Predictions of a model fitted to DFT for real and hypothetical materials (not simulated directly)

Formula  Space group  Case  Method  Remark  Result
monoclinic Ga4GeO8(20-1)/c-BN(100) interface  -  -  ML-r2SCAN+rVV10  this method failed a lab check  work per unit area to separate the interface into two free surfaces 1.9 J/m^2
orthorhombic Ge3Te2Se3S8(100) surface  Pna21  -  ML-r2SCAN+rVV10  -  VBM depth below vacuum 5.8 eV
cubic MgAg(110) on a tetragonal AlInAs2(001) [zincblende (100)] substrate  -  -  ML-r2SCAN+rVV10 with HSE06 band edges  this method failed a lab check  E_c − E_F at the interface 0.7 eV
triclinic C28H26N4O4  P-1  -  ML-r2SCAN+rVV10  -  m_h* 9 m_0
I4/mcm Ta2Si(101) on Fmmm Rb2P3(011)  -  -  ML-r2SCAN+rVV10 with HSE06 band edges  this method failed a lab check  E_c − E_F at the interface 0.7 eV
orthorhombic LiFeSe2(100) surface  Pbcn  from the bulk band edges  ML-r2SCAN+rVV10  -  VBM depth below vacuum 5.8 eV
TlAgSrCl6  P312  -  ML-r2SCAN+rVV10  -  electron effective mass 0.7 m_0
film of tetragonal Zr3GeO8(001) on rhombohedral Bi2Se3(0001)  -  -  ML-r2SCAN+rVV10 with HSE06 band edges  -  valence-band offset (Zr3GeO8 minus Bi2Se3) -2.8 eV
Bi2CdS4  Fd-3m  -  ML-r2SCAN+rVV10  -  m_h* 1.0 m_0
InxGa1−xSb (x = 0.3125)–In0.625Al0.375As0.5625Sb0.4375 heterointerface (substrate: InP(001))  -  -  ML-HSE06 + spin-orbit coupling  this method failed a lab check  valence-band offset (In0.3125Ga0.6875Sb minus In0.625Al0.375As0.5625Sb0.4375) 0.6 eV
amorphous La61Sb32Ti7 oxide  -  -  ML-r2SCAN meta-GGA  a learned potential made the glass  predicted bandgap with tail states 3.5 eV
monoclinic Cu8AgPd2  C2/m  -  ML-r2SCAN meta-GGA  -  predicted band gap 0.0 eV